Machine-learning estimates, not calculations

ML-r2SCAN+rVV10 gives R-3m Bi4Se3(0001) on R-3c TeO3(0001) (remark: this method failed a lab check: work of separation) a separation work of 1.86 J m-2. ML-r2SCAN+rVV10 gives orthorhombic Cu2SnTe3(010)/tetragonal Th2N2Te(103) (remark: this method failed a lab check: work of separation) a separation work of 0.72 J m-2. ML-r2SCAN+rVV10 predicts that R-3m Cs2O(0001) on R-3m KLaO2(0001) has a separation work of 0.14 J m-2. ML-r2SCAN+rVV10 predicts that tetragonal Ta2Si(112)/α-Ga(001) has a separation work of 3.26 J m-2. ML-r2SCAN+rVV10 predicts that hexagonal NbAu2(10-10)/hexagonal Ti(0001) has a separation work of 4.65 J m-2. ML-r2SCAN+rVV10 gives oP10-CrB4(101)/tetragonal MnGa(001) a separation work of 4.04 J m-2. ML-r2SCAN+rVV10 predicts that rhombohedral SrNiF6(11-20)/marcasite-type OsSb2(010) has a separation work of 1.73 J m-2. ML-r2SCAN+rVV10 predicts that tetragonal Ta5Ge3(101)/tetragonal Mo5Si3(101) has a separation work of 5.6 J m-2. ML-r2SCAN+rVV10 predicts that β-DyH2(110)/cubic HfN(100) has a separation work of 1.62 J m-2. ML-r2SCAN+rVV10 predicts that C49 ZrSi2(010)/body-centered cubic Nb(110) has a separation work of 4.74 J m-2. ML-r2SCAN+rVV10 predicts that half-Heusler LiAlSi(110)/tetragonal InGaP2(112) [zincblende (110)] has a separation work of 1.97 J m-2. ML-r2SCAN+rVV10 gives trigonal Sc2C(0001)/tetragonal Cu2CdGeSe4(001) (remark: this method failed a lab check: work of separation) a separation work of 2.49 J m-2. ML-r2SCAN+rVV10 gives P63/mmc Ho(0001) on Pnma NiSi(111) a separation work of 3.81 J m-2. ML-r2SCAN+rVV10 predicts that hexagonal Hf5Ge3(0001)/trigonal BaMg2As2(0001) (remark: this method failed a lab check: work of separation) has a separation work of 2.29 J m-2. ML-r2SCAN+rVV10 predicts that rhombohedral double perovskite Ba2BiSbO6(10-14)/tetragonal Bi2O2Se(103) has a separation work of 0.8 J m-2. ML-r2SCAN+rVV10 gives cubic AuZn(111)/A15 Nb3Te(111) a separation work of 3.69 J m-2. ML-r2SCAN+rVV10 gives Fd-3m LiGa(111) on R-3m PdCoO2(0001) a separation work of 3.18 J m-2. ML-r2SCAN+rVV10 gives hexagonal Ti2InN(10-10)/monoclinic MoTe2(001) a separation work of 0.79 J m-2. ML-r2SCAN+rVV10 gives cubic Li2Se(110)/trigonal BaMg2Bi2(0001) a separation work of 0.74 J m-2. ML-r2SCAN+rVV10 predicts that P3221 SiO2(10-10) on Pnnm FeP2(001) has a separation work of 2.77 J m-2. ML-r2SCAN+rVV10 gives I41/a BaMoO4(112) on Ibam Ba2ZnBi2(110) a separation work of 0.43 J m-2. ML-r2SCAN+rVV10 predicts that P42/mnm MoO2(100) on P-31m CdAs2O6(10-11) (remark: this method failed a lab check: work of separation) has a separation work of 0.26 J m-2. ML-r2SCAN+rVV10 predicts that P4/nmm LaOF(101) on Fm-3m GeTe(111) has a separation work of 0.6 J m-2. ML-r2SCAN+rVV10 gives tetragonal TaP(101)/hexagonal Mo2GaC(10-10) a separation work of 2.54 J m-2. ML-r2SCAN+rVV10 gives Fd-3m PrMg2(111) on Fd-3m LaPt2(111) a separation work of 2.45 J m-2. ML-r2SCAN+rVV10 gives D0a Cu3Al(021)/B1 NdS(100) a separation work of 1.74 J m-2. ML-r2SCAN+rVV10 gives Pnma PtSi(011) on R-3m Th3N4(0001) (remark: this method failed a lab check: work of separation) a separation work of 2.21 J m-2. ML-r2SCAN+rVV10 predicts that Cmmm Ta5B6(010) on Im-3m Mo(110) has a separation work of 6.33 J m-2. ML-r2SCAN+rVV10 gives a film of Pb(111) on YB2(10−11) (remark: this method has passed no lab check, and failed one on pairs that react) an ideal work of separation (W_sep) of 1.59 J m-2. ML-r2SCAN+rVV10 gives body-centered cubic Li(100)/hexagonal Hf(10-10) a separation work of 1.83 J m-2. ML-r2SCAN+rVV10 predicts that face-centered cubic Al(100)/orthorhombic ScGe2(001) has a separation work of 1.9 J m-2. ML-r2SCAN+rVV10 predicts that α-Ti3SiC2(0001)/orthorhombic Cu3Sn(100) has a separation work of 3.59 J m-2.